# ML estimates for known or invented materials

With ML-r2SCAN+rVV10, we obtain for a film of MgAg(100) [Pm-3m] on Ba2CaWO6(110) [I4/m] a shortest interfacial contact distance of 1.99 Å.

Calculations on a film of NbP(101) [I4_1md] on TaN(100) [Fm-3m] with ML-r2SCAN+rVV10 yield a ΔΦ (film relative to the substrate) of 1.64 eV.

Calculations on K2NaIrH6 in Fm-3m with ML-r2SCAN shifted to the HSE06 gap yield a lowest photon energy with direct absorption coefficient α_dir ≥ 10 μm⁻¹ of 5.85 eV.

Calculations on a Ga2AsP(100) [P-4m2] [zincblende (110)]/ZnTe(100) [F-43m] stack with ML-r2SCAN+rVV10 with HSE06 band edges yield a conduction-band offset (film minus the substrate) of -0.24 eV.

Calculations on CaCd(CO3)2 in No. 148 with ML-r2SCAN+U shifted to the HSE06 gap yield a refractive index at 589 nm (E ⊥ c) of 1.77.

With ML-DFT (r2SCAN), we obtain for K2Zn(PO4)(OH) in No. 14 a vibrational contribution to the free energy at 200 K of 80.5 meV atom⁻¹.

Calculations on Ta4NiRh in No. 97 with ML-DFT (r2SCAN) yield a CIELAB lightness of 80.8.

Calculations on La2PtZn7 in No. 115 with ML-DFT (r2SCAN) yield a resistivity–mean free path product along the worst axis of 26.0 ×10⁻¹⁶ Ω m².